Approximate values from a learned model for known or invented materials.

According to ML-r2SCAN, Pr(OH)3 in P63/m, hexagonal (remark: without LO-TO splitting) has a highest zone-center phonon frequency of 3775 cm-1.
At the ML-r2SCANh level, BeZnBi4Ge2N8 in Pm, monoclinic (remark: without LO-TO splitting) shows a highest zone-center phonon frequency of 844 cm-1.
According to ML-r2SCAN, Y4ZnNiTe4S4O28 in P21/c, monoclinic (remark: without LO-TO splitting) has a highest zone-center phonon frequency of 1182 cm-1.
According to ML-r2SCAN, RbDy2MgTi2O9 in P21/c, monoclinic (remark: without LO-TO splitting) has a highest zone-center phonon frequency of 779 cm-1.
At the ML-r2SCAN+rVV10 level, KPbPSe4 in P21/m, monoclinic (remark: without LO-TO splitting) shows a highest zone-center phonon frequency of 439 cm-1.
At the ML-HSE06 level, Pb3Rh14S24 in C2, monoclinic (remark: without LO-TO splitting) shows a highest zone-center phonon frequency of 419 cm-1.
According to ML-r2SCAN+U, MnFeC2O6 in Pnnm, orthorhombic (remark: without LO-TO splitting) has a highest zone-center phonon frequency of 1513 cm-1.
At the ML-HSE06 level, Pb3As2O8 in C2, monoclinic (remark: without LO-TO splitting) shows a highest zone-center phonon frequency of 849 cm-1.
According to ML-r2SCAN+rVV10, Tl3US4 in Cmmm (remark: without LO-TO splitting) has a highest zone-center phonon frequency of 299 cm-1.
According to ML-r2SCAN, MgFeGe in P-62m, hexagonal (remark: without LO-TO splitting) has a highest zone-center phonon frequency of 292 cm-1.
At the ML-r2SCAN level, BiO(IO4) in P212121, orthorhombic (remark: without LO-TO splitting) shows a highest zone-center phonon frequency of 853 cm-1.
At the ML-r2SCAN+rVV10 level, Rb7Li7LaTh7Cl45 in Pm, monoclinic (remark: without LO-TO splitting) shows a highest zone-center phonon frequency of 369 cm-1.
At the ML-r2SCAN level, CaPd3Ti4O12 in Im-3, cubic (remark: without LO-TO splitting) shows a highest zone-center phonon frequency of 720 cm-1.
At the ML-r2SCAN level, Rb2HgSe2 in I4/mmm, tetragonal (remark: without LO-TO splitting) shows a highest zone-center phonon frequency of 254 cm-1.
At the ML-r2SCAN level, Ba4PdTi3O12 in P-1, triclinic (remark: without LO-TO splitting) shows a highest zone-center phonon frequency of 786 cm-1.
At the ML-r2SCAN+rVV10 level, ZnGeF4 in C2/c, monoclinic (remark: without LO-TO splitting) shows a highest zone-center phonon frequency of 519 cm-1.